# Surrogate-model predictions for known or invented materials

When amorphous Fe55B37Ta8 is calculated with ML-r²SCAN (remark: a learned potential made the glass), the ρ is 8.4 g/cm³.